# Neural-network predictions for real and hypothetical materials (not simulated directly)

## La₂Si₃Ni₂Rh₂Au [#10]
ML-r2SCAN results
intraband plasma frequency: 3.59 eV

## FeTeO₄ [#109]
ML-r2SCAN+U results
intraband plasma frequency: 0.89 eV

## ZrIr4Zn2Al [P4/mmm]
ML-r2SCAN results
intraband plasma frequency: 4.81 eV

## SrZnAl₃ [#107]
ML-r2SCAN results
intraband plasma frequency: 4.78 eV

## VRuRhGe [#181]
ML-r2SCAN results
intraband plasma frequency: 1.67 eV

## Ca₂Pt₃AlSi₄ [#115]
ML-r2SCAN results
intraband plasma frequency: 5.12 eV

## YRh3Ga2 [Imma]
ML-r2SCAN results
intraband plasma frequency: 4.25 eV

## Na₂₆Y₂Ga₂SnPb₄ [#12]
ML-r2SCAN results
intraband plasma frequency: 1.84 eV

## YTaPt₆ [#123]
ML-r2SCAN results
intraband plasma frequency: 2.06 eV

## NaIr2Si2 [P-6m2]
ML-r2SCAN results
intraband plasma frequency: 4.97 eV

## SrCu₃Ga₅ [#62]
ML-r2SCAN, from the Fermi surface results
mean plasma energy ħω_p: 4.18 eV

## Mo₂Cr₂C₃ [#166]
ML-r2SCAN, from the Fermi surface results
mean plasma energy ħω_p: 3.34 eV

## CuAuAl₂ [#225]
ML-r2SCAN results
r2SCAN plasma frequency: 6.94 eV

## Ni₂P [#62]
ML-r2SCAN results
intraband plasma frequency: 3.83 eV

## Zr₆Fe₂Pd [#71]
ML-r2SCAN results
intraband plasma frequency: 1.87 eV

## CaAgPd [#12]
ML-r2SCAN results
intraband plasma frequency: 4.61 eV